ML-DFT-r2SCAN gives C3H7NS (space group P2_12_12_1, #19) an ε_inf of 2.79.
ML-DFT-r2SCAN gives Dy2Hf6MgNi2Pt (space group Pmmm) an electrical resistivity at 300 K of 90 μΩ·cm.
ML-DFT-r2SCAN predicts that amorphous Sb13Ge11Se61Te15 (remark: a learned potential made the glass) has a static relative permittivity εr of 16.4.
ML-DFT-r2SCAN predicts that the (100) surface plane of MgTe4O8 (space group P1, #1) has a surface energy of 0.40 J/m^2.
ML-r2SCAN with HSE06 band edges predicts that the W/GaN (0001) interface (remark: this method failed a lab check) has an electron Schottky barrier of 0.72 eV.
an ML model of a dielectric-dependent hybrid with spin–orbit coupling predicts that the β-Al0.75In0.25GaO3/β-Al1.25In0.25Ga0.5O3 heterojunction on a (010) β-Ga2O3 substrate (remark: this method failed a lab check) has an Ev(β-Al0.75In0.25GaO3) - Ev(β-Al1.25In0.25Ga0.5O3) of 0.15 eV.
ML-r2SCAN+rVV10 predicts that C11H7ClFN3O (space group Cc) has an effective mass (holes) of 8.3 m_0.
ML-DFT-HSE06 predicts that LiZnBeO(BO3) (space group P31c, #159) has an estimated VBM–CBM gap of 5.53 eV.
an ML model of an optimally tuned hybrid with spin-orbit coupling gives Rb2S2 (space group Immm, #71) an estimated VBM–CBM gap of 4.44 eV.
ML-DFT-r2SCAN predicts that amorphous As66La19Ti15 oxide (remark: a learned potential made the glass) has an estimated electronic band gap taking tail states into account of 3.20 eV.
ML-r2SCAN+rVV10 predicts that the Cu3Au (111)/1L PtSe2 contact has an unrelaxed separation energy per unit area of 1.06 J/m^2.
ML-r2SCAN+rVV10 gives VZn6Sb2Pt (space group Amm2, #38) a shear modulus G of 33.3 GPa.
ML-DFT-HSE06 predicts that FrAt (space group Pm-3m) has an estimated VBM–CBM gap of 3.47 eV.
ML-DFT-HSE06 predicts that Ni on In's site in In7GaP8 (space group F-43m) (remark: further charges may be stable) has a (0/1-) defect level above the top of the valence band of 0.35 eV.
ML-DFT-HSE06 gives LiTa3H8 (space group Cmce, #64) an estimated VBM–CBM gap of 0.00 eV.
ML-DFT-r2SCAN predicts that HoNiB4 (space group I4/mmm, #139) has a ħω_p (r²SCAN) of 2.69 eV.